# ML estimates (not simulated directly)

Crystal, Method, Remark, Result
PbTiO3/AgNbO3 interface on PrScO3(001), an ML model of a dielectric-dependent hybrid + spin-orbit coupling, this method failed a lab check, ΔEc (AgNbO3 relative to PbTiO3) -0.4 eV
PbHf0.75Ti0.25O3/BiLuO3 interface on NdScO3(001), an ML model of a dielectric-dependent hybrid + spin-orbit coupling, this method failed a lab check, ΔEc (BiLuO3 relative to PbHf0.75Ti0.25O3) 0.7 eV